Estimates only: a machine-learned model predicted what each named method would give, and no value below is a calculation or measurement. Some random noise has been added.

This section concerns the Al/Ge(111) heterointerface hosting C on a host lattice site (remark: an idealized interface), whose dopant segregation energy (positive if the dopant prefers the semiconductor interior to every interface site) in surrogate r2SCAN is -2.33 eV.
Our surrogate r2SCAN estimate of the segregation energy (negative when the best interface site is more stable than a site inside the semiconductor) for an interface between BaGe (relaxed from COD 2311050) and Si(111) containing Sb on a host lattice site (remark: an idealized interface) is -1.7 eV.
The entry for a single Co interstitial sitting between the PtGa2 film and the Si(111) surface (remark: an idealized interface) records the surrogate r2SCAN segregation energy (minimum dopant energy over interface sites minus its energy within the semiconductor) as -1.75 eV.
Question: For the Li_i defect placed at the VRh3-on-Ge(001) interface (remark: an idealized interface), what is the segregation energy (negative when the best interface site is more stable than a site inside the semiconductor) in surrogate r2SCAN? Answer: -1.3 eV.
System: one Au atom in an interstitial position where La2Ni3 (relaxed from COD 1540869) meets Si(110) (remark: an idealized interface); functional: surrogate r2SCAN; best-site segregation energy: about -3.4 eV.
Using surrogate r2SCAN, we find that the segregation energy (dopant energy at the best interface site minus that inside the semiconductor) for the amorphous Sc0.8Y0.2O1.5/Si(001) interface with Bi occupying one Si site (remark: an idealized interface; a learned potential made the glass) is about -0.8 eV.
With exchange and correlation described by surrogate r2SCAN, the dopant segregation energy (positive if the dopant prefers the semiconductor interior to every interface site) for As on a host lattice site located at the Si(001)/HfSn boundary (remark: an idealized interface) is -1.36 eV.
We report the surrogate r2SCAN interface segregation energy (referenced to the dopant inside the semiconductor, negative if the best interface site attracts it) for the Cr/SiGe(110) heterointerface hosting one Na atom in an interstitial position (remark: an idealized interface) as -1.1 eV.
Evaluating the minimum segregation energy (interface minus semiconductor interior, at the most favourable site) for the Mg-on-Si substitution at an interface site in the ZrGe2/Si(001) stack (remark: an idealized interface) with surrogate r2SCAN gives -1.8 eV.
For a system consisting of In substituting for Si at the plane of contact between amorphous Y0.8Sr0.2O1.4 and Si(001) (remark: an idealized interface; a learned potential made the glass), the surrogate r2SCAN bulk-to-interface segregation energy is -0.1 eV.
The entry for substitutional Al at the interface between Rh2Sb and Si(001) (remark: an idealized interface) records the surrogate r2SCAN segregation energy (minimum dopant energy over interface sites minus its energy within the semiconductor) as -1.30 eV.
When a single Au interstitial located at the SiGe(001)/Tm boundary (remark: an idealized interface) is treated with surrogate r2SCAN, the bulk-to-interface transfer energy (dopant energy at the best interface site minus that in the semiconductor) is -3.5 eV.
Turning to substitutional Bi at the interface of Ru on SiGe(001) (remark: an idealized interface), the surrogate r2SCAN best-site segregation energy (interface minus semiconductor interior) amounts to -0.26 eV.
Next is interstitial Pd at the interface of SiGe(001) with an overlayer of amorphous Ti0.8B0.2O1.63N0.18 (remark: an idealized interface; a learned potential made the glass), where surrogate r2SCAN puts the interfacial segregation energy (energy at the preferred interface site, taking the semiconductor interior as zero) at -0.14 eV.
The predicted interfacial segregation energy (energy at the preferred interface site, taking the semiconductor interior as zero) for the C_i defect at an interface site in the ZrAg (relaxed from COD 1509569)/Si(001) stack (remark: an idealized interface), using surrogate r2SCAN, is -4.1 eV.
